These calculated values have been blurred a little, so none is exact.

Approximate r²SCAN predicts the metastable charge-state transition level (+3/+2) referenced to the VBM for N on O's site next to interstitial H in rutile SnO2 (P42/mnm) to be about -0.93 eV.
For the metastable charge-state transition level (+1/0) referenced to the VBM for the complex formed by an O-on-N substitution and a Ga-on-Al substitution (O_N–Ga_Al) in AlN (aluminum nitride), the approximate r²SCAN value is about 3.90 eV.
The approximate HSE functional places the metastable charge-state transition level (+3/+2) referenced to the VBM for the complex formed by a N-on-O substitution and a Fe-on-Ga substitution (N_O–Fe_Ga) in β-gallium oxide (C2/m, no. 12) (remark: Fe_Ga–N_O(+2) has rearranged away from the named sites; the host may rearrange around Fe_Ga–N_O(+2)) at about 1.2 eV.
The metastable charge-state transition level (-1/-2) referenced to the VBM that approximate HSE assigns to Si on Hf's site next to a vacancy of Hf in HfZrO4 (Pc, an ordered alloy) (remark: the host may rearrange around Si_Hf–v_Hf(-1)) is about 2.2 eV.
For reference, the approximate r²SCAN metastable charge-state transition level (-2/-3) referenced to the VBM for the complex formed by the H interstitial and a C-on-Si substitution (H_i–C_Si) in beta-silicon nitride is 3.99 eV.
With the approximate HSE functional, the metastable charge-state transition level (-3/-4) referenced to the VBM for the complex formed by a N vacancy and a B-on-Si substitution (V_N–B_Si) in beta-silicon nitride (remark: B_Si–v_N(-4) can rearrange into a lower defect; the host may rearrange around B_Si–v_N(-4); B_Si–v_N(-4) may not be converged) works out to 5.11 eV.
With approximate PBE0, the metastable charge-state transition level (+2/+1) referenced to the VBM for the complex formed by a N-on-O substitution and a Mg-on-Ga substitution (N_O–Mg_Ga) in monoclinic gallium oxide (remark: Mg_Ga–N_O(+1) is lower with its parts further apart; Mg_Ga–N_O(+1) has rearranged away from the named sites; the host may rearrange around Mg_Ga–N_O(+1)) is about 1.45 eV.
For the metastable charge-state transition level (+4/+3) referenced to the VBM of N on O's site in hexagonal La2O3 (P-3m1) (remark: N_O(+4) may not be converged; N_O(+3) may not be converged), approximate PBE0 yields about 1.8 eV.
Evaluating the metastable charge-state transition level (-5/-6) referenced to the VBM for Ti on Hf's site next to interstitial O in HfO2 (Pca21) (remark: Ti_Hf–O_i(-6) may not be converged) with approximate HSE gives 5.57 eV.
Note on the complex formed by the H interstitial and a F-on-O substitution (H_i–F_O) in zircon-type hafnium silicate (remark: the host may rearrange around F_O–H_i(-2)): metastable charge-state transition level (-2/-3) referenced to the VBM with approximate r²SCAN is about 5.83 eV.
This section concerns the complex formed by the K interstitial and a S-on-O substitution (K_i–S_O) in α-quartz silica (P3221, no. 154) (remark: S_O–K_i(+1) is lower with its parts further apart; the host may rearrange around S_O–K_i(0)), whose metastable charge-state transition level (+1/0) referenced to the VBM in approximate HSE is about 7.47 eV.
For a system consisting of an oxygen divacancy (V_O–V_O) in rutile titanium dioxide (P42/mnm, no. 136) (remark: sensitive to the host's soft mode), the approximate HSE metastable charge-state transition level (+2/+1) referenced to the VBM is about 3.04 eV.
What does approximate r²SCAN give for the metastable charge-state transition level (+2/+1) referenced to the VBM of the complex formed by a La-on-Al substitution and a C-on-O substitution (La_Al–C_O) in sapphire (alumina) (remark: the host may rearrange around C_O–La_Al(+2))? 3.33 eV.
